Output of a DFT surrogate

At the ML-r²SCAN+rVV10 level, monoclinic C₁₄H₈N₆O₂ (space group P2₁/c) shows an electron effective mass m* of 5 m_e.

According to ML-r²SCAN+rVV10, a (010) slab of orthorhombic NbMoSe₃I (space group Pmmn) has an ionization energy of 5.0 eV.

At the ML-r²SCAN level, trigonal lithium zinc gallium carbide Li₉ZnGa₂C₉ (space group P3̄m1) shows a formation energy of -0.2 eV per atom.

According to ML-HSE06+SOC, the Ga₀.₃₁₂₅Al₀.₆₈₇₅As/Cd₀.₆₈₇₅Mg₀.₃₁₂₅Se₀.₈₁₂₅Te₀.₁₈₇₅ heterojunction, strained to InP (001) (remark: this method failed a lab check) has a barrier height for electrons going from the first layer to the second layer of -0.6 eV.

At the ML-r²SCAN level, a (011̄2) slab of trigonal NaCs₂TbV₂O₈ (space group P3̄m1) (from the bulk band edges) (remark: 4f levels left out) shows an ionization energy of 6.5 eV.

According to ML-r²SCAN, cubic thorium phosphide Th₃P₄ (space group I4̄3d) has a bulk elastic modulus of 108 GPa.

According to ML-HSEsol, monoclinic iridium vanadium telluride IrVTe (space group P2₁/c) has a static εr of 30.

At the ML-r²SCAN+rVV10 level, the 1L-ZrNCl/Rh(100) interface shows an unrelaxed work of separation W_sep of 0.5 J m⁻².

According to ML-r²SCAN with HSE06 band edges, a substitutional Nd impurity at the Ca site in cubic calcium bismuth nitride Ca₃BiN (space group Pm3̄m) (under the most favorable growth conditions for the defect) (remark: further charges may be stable) has a defect formation energy E^f for a mid-gap Fermi level of -0.3 eV.

According to ML-r²SCAN+rVV10, Pnma Ru4Si3(010) on Fm-3m Au(111) (remark: this method failed a lab check) has an ideal work of separation (W_sep) of 2.8 J m⁻².

At the ML-r²SCAN+rVV10 level, rhombohedral Li-Al-Zn-Pd compound Li₁₄Al₂ZnPd₇ (space group R3̄m) shows a shear modulus μ of 23 GPa.

According to an ML model of a dielectric-dependent hybrid+SOC, the SrTiO₃/AgNb₀.₂₅Ta₀.₇₅O₃ heterojunction, strained to CaTiO₃ (001) (remark: this method failed a lab check) has a barrier height for holes going from the first layer to the second layer of -0.7 eV.

At the ML-r²SCAN+rVV10 level, Nb6AlSI12 (space group P63/m) shows a hole mass of 6 m_e.

At the ML-r²SCANh level, Zn2Si2SbP3 (space group P2/c) (remark: without LO-TO splitting) shows a highest optical phonon frequency at Γ of 490 1/cm.

According to ML-r²SCAN, rhombohedral Ba-Cu-Zn compound Ba₃CuZn₈ (space group R3̄m) has a shear modulus μ of 15 GPa.

At the ML-r²SCAN+U+rVV10 level, monoclinic Cs₂KNa₃Mn₃I₄Br₈ (space group C2) (remark: without LO-TO splitting) shows a highest optical phonon frequency at Γ of 221 1/cm.

According to ML-HSE, hexagonal copper cobalt aluminum oxide Cu₄Co₃AlO₈ (space group P6₃/mmc) has a high-frequency dielectric constant of 6.2.

At the ML-r²SCAN level, trigonal copper tantalum oxide Cu₄Ta₂O₉ (space group P3̄c1) shows a static εr of 20.

According to ML-RPBE, a (001) slab of tetragonal Pt-Ga compound Pt₂Ga (space group I4₁/amd) has a workfunction of 4.7 eV.

According to ML-r²SCAN, tetragonal Mg-Ru compound Mg₃Ru₂ (space group P4/mbm) has a shear modulus μ of 46 GPa.

According to ML-r²SCAN+rVV10, amorphous boron-hydrogen (82 at.% B and 18 at.% H, mass density 2.191 g cm⁻³) (remark: a learned potential made the glass) has an E_form of 0.2 eV per atom.

According to ML-r²SCAN+U and HSE06, triclinic CaTi₂CuAg₄O₈ (space group P1̄) has a static εr of 20.

At the ML-r²SCAN level, LaCaIr4 (space group F-43m) shows a predicted Eg of 0.0 eV.

At the ML-r²SCAN level, rhombohedral Sc₂SbS (space group R3m) shows a formation energy of -1.5 eV per atom.

At the ML-r²SCAN+rVV10 level, monoclinic K₂InBTe₅ (space group Cc) shows a formation energy of -0.6 eV per atom.

At the ML-HSE level, a-Si25.6Sc4.8Ti3.8O65.9 (remark: a learned potential made the glass) shows a predicted Eg including tail states of 4.9 eV.

At the ML-r²SCAN+rVV10 with HSE06 band edges level, a CdGeAs₂(110)/AlInP₂(112) [zincblende (110)] heterostructure shows a barrier height for holes going from the film to the substrate of 0.7 eV.

At the ML-HSE06+SOC level, Al0.125Ga0.875As/In0.625Al0.1875Ga0.1875As0.75Sb0.25 on GaAs0.375Sb0.625(001) (remark: this method failed a lab check) shows a barrier height for electrons going from the first layer to the second layer of -0.1 eV.

According to ML-r²SCAN on a learned potential's paths, migration of the S vacancy in hexagonal Hf₂SC (space group P6₃/mmc) (path: the easiest) has an activation energy for migration of 3.3 eV.

At the ML-HSE level, Al6Sn3Ge3Mo2O27 (space group P4212) shows a predicted Eg of 3.4 eV.

At the ML-r²SCAN level, orthorhombic scandium silver oxide Sc₃AgO (space group Imma) shows a predicted Eg of 0.0 eV.

At the ML-r²SCAN level, the SiGe(001)/TiFe interface shows a specific interface energy γi of 0.8 J m⁻².